# Neural-network predictions for real and hypothetical materials (not first-principles results)

ML-r2SCAN meta-GGA predicts that tetragonal Er₄RhSn (I4/mcm, No. 140) has a plasma frequency of 2.2 eV. ML-r2SCAN meta-GGA gives monoclinic Sc₂NW₂ (Cm, No. 8) a plasma energy ħω_p (r2SCAN) of 3.1 eV. ML-r2SCAN meta-GGA predicts that hexagonal Fe₈CoP (P6₃/mmc, No. 194) has a plasma frequency of 3.8 eV. ML-r2SCAN meta-GGA predicts that tetragonal Ni₁₂PdIn₃ (P4/mmm, No. 123) has a plasma frequency of 4.0 eV. ML-r2SCAN meta-GGA gives monoclinic Sc₂Ga₃Al₅ (C2/c, No. 15) a plasma frequency of 4.3 eV. ML-r2SCAN meta-GGA gives hexagonal Y₁₀Sn₃Te₃ (P-62m, No. 189) a plasma frequency of 2.1 eV. ML-r2SCAN meta-GGA gives orthorhombic MgAg₅Al₂ (Immm, No. 71) a plasma frequency of 6.8 eV. ML-r2SCAN meta-GGA predicts that monoclinic La₂Ir₂Al (C2/c, No. 15) has a plasma frequency of 2.3 eV. ML-r2SCAN meta-GGA gives Nb6V5Mo3W5 (P2/m) a plasma frequency of 5.8 eV. ML-r2SCAN meta-GGA predicts that monoclinic La₂RuZn₁₆ (Pm, No. 6) has a plasma frequency of 2.9 eV. ML-r2SCAN meta-GGA predicts that InPt2 (Pnma) has a plasma frequency of 4.2 eV. an ML model of the bands' velocities (r2SCAN, with PBEsol's spin-orbit correction) gives monoclinic Ge₂Sn₃Te (Pm, No. 6) a plasma energy ħω_p (r2SCAN) of 3.9 eV. ML-r2SCAN meta-GGA predicts that orthorhombic Hf₃Co₄Ge₂Si₂ (Immm, No. 71) has a plasma frequency of 2.2 eV. ML-r2SCAN meta-GGA predicts that La8PdNi2 (C2/m) has a plasma frequency of 2.3 eV. ML-r2SCAN meta-GGA predicts that La4Zr8Ti4MnFe3Pt2 (I4/mmm) has a plasma frequency of 2.6 eV. ML-r2SCAN+rVV10 predicts that tetragonal MgSc₂Bi₂ (P4/mbm, No. 127) has a plasma frequency of 1.7 eV. ML-r2SCAN+rVV10 predicts that monoclinic Y₂Se (C2/m, No. 12) has a plasma frequency of 2.0 eV. ML-r2SCAN meta-GGA predicts that hexagonal HfCrCAu (P6₃mc, No. 186) has a plasma frequency of 2.6 eV. ML-r2SCAN meta-GGA gives tetragonal Sr₂Au₃IrSn₄ (P-4m2, No. 115) a plasma frequency of 4.6 eV. ML-r2SCAN meta-GGA gives orthorhombic ZrCrSi₂ (Amm2, No. 38) a plasma frequency of 1.9 eV. ML-r2SCAN meta-GGA gives monoclinic VPt₂Ni (Cm, No. 8) a plasma frequency of 3.4 eV. ML-r2SCAN meta-GGA gives hexagonal Ca₃AuIn₃Ge₂ (P-62m, No. 189) a plasma frequency of 2.8 eV. ML-r2SCAN meta-GGA gives orthorhombic Hf₂PdZnAg₂ (Pmc2₁, No. 26) a plasma frequency of 3.1 eV. ML-r2SCAN meta-GGA predicts that tetragonal TiZnAl₂ (P4/mmm, No. 123) has a plasma frequency of 5.0 eV. ML-r2SCAN meta-GGA gives triclinic Nb₂AgPd₃Pt₄ (P1, No. 1) a plasma frequency of 3.2 eV. ML-r2SCAN meta-GGA gives hexagonal NbMg₃Sr₂ (P6₃/mmc, No. 194) a plasma frequency of 2.6 eV. ML-r2SCAN meta-GGA gives orthorhombic Cu₉Si₁₀Te₆Pt₂ (Pmmm, No. 47) a plasma frequency of 3.3 eV. ML-r2SCAN meta-GGA gives tetragonal Hf₃PdPt₁₂ (P4/mmm, No. 123) a plasma frequency of 3.5 eV. ML-r2SCAN meta-GGA predicts that Y3Zr3Al6Sn4Pd2 (P-62m) has a plasma frequency of 2.7 eV. ML-r2SCAN meta-GGA predicts that rhombohedral LaIrGe (R-3m, No. 166) has a plasma frequency of 3.1 eV. ML-r2SCAN meta-GGA predicts that cubic Ta₆Co₁₆Si₇ (Fm-3m, No. 225) has a plasma frequency of 1.6 eV. ML-r2SCAN meta-GGA gives cubic CaRh₄Sb₁₂ (Im-3, No. 204) a plasma frequency of 2.2 eV.